Surrogate-model predictions

Calculations on tetragonal Sr3SiO5 (101) covered by orthorhombic Ba2ZnAs2 (010) with ML-predicted r2SCAN+rVV10 yield a work of separation of 0.84 J/m².